These calculated values have been blurred a little, so none is exact

- rhombohedral LaAlO3 (R-3c, #167), Ca_La–F_O center: approximate DFT-HSE06 complex binding energy for neutral pair from neutral constituents (isolated defects minus complex) 5.31 eV